Machine-learning estimates for materials that may not exist (not simulated directly)

Formula & Symmetry & Theory & Degree of transport spin polarisation [%] \\
\hline
FeV$_{14}$Si & P4/mmm & ML-DFT-r2SCAN & -2 \\
TcMoZr$_2$ & Fm$\bar{3}$m & ML-DFT-r2SCAN & 2 \\
In$_5$NiSc$_3$ & P$\bar{6}$2m & ML-DFT-r2SCAN & -1 \\
Pu$_3$PaK$_4$S$_8$ & R$\bar{3}$m & ML-r²SCAN+rVV10 & 100 \\
PdNi$_2$Ca & P4/mmm & ML-DFT-r2SCAN & 22 \\
Ni$_2$Ba$_2$P$_2$N & C2/m & ML-DFT-r2SCAN & 12 \\
ZrBe2HgIrO7 & Pmm2 & ML-DFT-r2SCAN & -52 \\
IrNi$_3$P$_8$ & P2/m & ML-DFT-r2SCAN & 19 \\
SnRh$_8$Cu$_3$S$_{16}$ & R3m & ML-DFT-r2SCAN & -5 \\
Au$_8$MnHf$_3$ & R3m & ML-DFT-r2SCAN & -8 \\
GaCuCo$_2$Mg$_4$ & R$\bar{3}$m & ML-DFT-r2SCAN & 61 \\
Li6TaBeCo3Sn15 & R3m & ML-DFT-r2SCAN & 5 \\
Ru$_2$Os$_9$Co & P$\bar{1}$ & ML-DFT-r2SCAN & -6 \\
MnIr4Ge6 & Cc & ML-DFT-r2SCAN & 12 \\
Zr13Zn2Ga2Ru7 & Immm & ML-DFT-r2SCAN & 2 \\
FeRuVO6 & P-31c & ML-DFT-r2SCAN & 6 \\
Ba6Ni2YO12 & P-3m1 & ML-r²SCAN+U & 88 \\
V$_2$TaCaO$_8$ & Cmmm & ML-DFT-r2SCAN & 100 \\
ordered Sr$_{0.25}$Ca$_{0.75}$Co$_3$ & Pnnm & ML-DFT-r2SCAN & 64 \\
MnNa$_4$As$_3$S$_8$ & R$\bar{3}$m & ML-DFT-r2SCAN & 92 \\
Pt$_5$PdNi$_6$ & Immm & ML-DFT-r2SCAN & 36 \\
EuGe$_2$VO$_7$ & C2 & ML-r²SCAN+U & 100 \\
CrIrRuAs & F-43m & ML-DFT-r2SCAN & 89 \\
Rh$_4$AgZn$_3$Mn$_2$Se$_{12}$ & P$\bar{6}$m2 & ML-DFT-r2SCAN & 47 \\
Mn2Al & Fd-3m & ML-DFT-r2SCAN & 6 \\
CuBaTe$_2$ & P4/nmm & ML-DFT-r2SCAN & -1 \\
Ni$_{10}$ZrIn & Pmmm & ML-DFT-r2SCAN & 14 \\
Ni$_6$CrMg & P4/mmm & ML-DFT-r2SCAN & -3 \\
ZnCo$_2$Hf$_6$ & Immm & ML-DFT-r2SCAN & 2 \\
MnBa$_2$SbSe$_5$ & P2$_1$ & ML-DFT-r2SCAN & 91 \\
V12InGa2Sn & P3m1 & ML-DFT-r2SCAN & -7 \\
Zn9Cr4Ga6Ag9 & C2 & ML-DFT-r2SCAN & 13 \\